According to ML-r2SCAN, C25Rh3Sc13V14 (space group I4_1/a) has a vibrational Helmholtz free energy at 50 K of 74 meV atom⁻¹.

At the ML-r2SCAN+U level, F4K2Sr (space group I4/mmm) shows a vibrational Helmholtz free energy at 50 K of 31 meV atom⁻¹.

At the ML-r2SCAN level, Ag2AsS2 (space group Pc) shows a vibrational Helmholtz free energy at 50 K of 27 meV atom⁻¹.

According to ML-r2SCAN, AgCaHoSe3 (space group P2_1/m) has a vibrational Helmholtz free energy at 50 K of 22 meV atom⁻¹.

At the ML-r2SCAN+rVV10 level, Ca2S3Sn (space group P-3m1) shows a vibrational Helmholtz free energy at 50 K of 32 meV atom⁻¹.

At the ML-r2SCAN level, F7SnY (space group P2_1/c) shows a vibrational Helmholtz free energy at 50 K of 52 meV atom⁻¹.

According to ML-r2SCAN+U, Ni2S6SbY (space group R3) has a vibrational Helmholtz free energy at 50 K of 38 meV atom⁻¹.

According to ML-r2SCAN+rVV10, SbSc3Se3 (space group P2_1/m) has a vibrational Helmholtz free energy at 50 K of 29 meV atom⁻¹.

According to ML-r2SCAN, Nb2Zr (space group P-3m1) has a vibrational Helmholtz free energy at 50 K of 25 meV atom⁻¹.

At the ML-r2SCAN level, GePt (space group P4/mmm) shows a vibrational Helmholtz free energy at 50 K of 23 meV atom⁻¹.

At the ML-r2SCAN+rVV10 level, AgScTe2 (space group I-42d) shows a vibrational Helmholtz free energy at 50 K of 20 meV atom⁻¹.

According to ML-r2SCAN, ordered Hf0.25Ti0.75N (space group P6_3/mmc) has a vibrational Helmholtz free energy at 50 K of 71 meV atom⁻¹.

At the ML-r2SCAN+U level, AlO4Te (space group C2/m) shows a vibrational Helmholtz free energy at 50 K of 80 meV atom⁻¹.

According to ML-r2SCAN+U, Ba2CrO6V (space group P1) has a vibrational Helmholtz free energy at 50 K of 61 meV atom⁻¹.

According to ML-r2SCAN, AsCs8P7S21Se3 (space group R3m) has a vibrational Helmholtz free energy at 50 K of 38 meV atom⁻¹.

At the ML-r2SCAN level, Fe6GeN (space group P4/mmm) shows a vibrational Helmholtz free energy at 50 K of 46 meV atom⁻¹.

At the ML-r2SCAN level, BaCuF6Sr (space group Cmcm) shows a vibrational Helmholtz free energy at 50 K of 41 meV atom⁻¹.

According to ML-r2SCAN, CaSbF5 (space group C2/c) has a vibrational Helmholtz free energy at 50 K of 43 meV atom⁻¹.

At the ML-r2SCAN level, Mn2NiAl (space group I-4m2) shows a vibrational Helmholtz free energy at 50 K of 40 meV atom⁻¹.

At the ML-r2SCAN+U level, FLiNiO4Se (space group C2/c) shows a vibrational Helmholtz free energy at 50 K of 70 meV atom⁻¹.

According to ML-r2SCAN+rVV10, ordered Cd0.5Zn0.5Te0.25S0.75 (space group C2) has a vibrational Helmholtz free energy at 50 K of 31 meV atom⁻¹.

At the ML-r2SCAN level, NbNi2Zn3 (space group Fd-3m) shows a vibrational Helmholtz free energy at 50 K of 31 meV atom⁻¹.

According to ML-r2SCAN+rVV10, ScSbO3 (space group Pnma) has a vibrational Helmholtz free energy at 50 K of 60 meV atom⁻¹.

According to ML-r2SCAN+rVV10, AlBiMnSc2 (space group P3m1) has a vibrational Helmholtz free energy at 50 K of 31 meV atom⁻¹.